Estimates, from a fitted model

For each compound: ML-estimated enthalpy of formation [eV per atom]; ML-estimated Young's modulus [gigapascals]; ML-estimated atomic volume [Å³]; ML-estimated highest zone-centre phonon frequency [cm⁻¹]
SiW4Se4S6 = -0.72 81 19.74 558
GdHS₂ [Pnma, orthorhombic] = -1.57 64 18.91 1456
Cu₃SeO₆ = -0.85 89 12.24 918
V₅Se = -0.32 196 13.99 353
CeTa₂ = -0.03 74 22.6 209
Li2(H4SeO6)(H6SeO6)·2H2O = -1.14 29.9 9.78 2934
Sr₂CO₄ = -2.79 70 14.51 1468
VF₈O₈ = -1.02 16.3 13.68 1180
Cl₆Sr₂Zn = -2.40 35.7 25.7 276
Al2Te2S = -0.89 42.5 28.8 474
Mn₃Ti = -0.23 188 12.98 299
YTlO₂ = -2.63 100 16.89 473
SrMoO₇Br₂ = -1.33 48.0 16.02 889
Ca₂CdCoO₄ = -2.29 144 12.80 585
BrF = -0.58 15.4 21.9 485
AlP3Ru8 = -0.41 222 13.21 462